Estimates for ideal, clean interfaces

{"formula": "cubic gallium arsenide (111)A/cubic ceria(111) interface", "xc": "surrogate r²SCAN+rVV10", "interface separation energy [J m-2]": 1.4}
{"formula": "tetragonal ruthenium dioxide (101)/orthorhombic indium(I) bromide (010) interface", "xc": "surrogate r²SCAN+rVV10", "remark": "this method failed a lab check: work of separation", "interface separation energy [J m-2]": 1}